Machine-learning estimates, not calculations

ordered Hf0.5Zr0.5O2 (Pc, No. 7), pair made of zirconium-site titanium and potassium in an interstitial position, modeled as an ordered alloy | ML-HSE (remark: shallow levels aren't counted) | (0/−1) CTL above the VBM 4.88 eV
rutile (titanium(IV) oxide), pair made of oxygen-site fluorine and titanium-site zirconium | ML-estimated HSE | Eb (isolated defects minus complex) for Fermi level at the host's own trapped hole's level -0.09 eV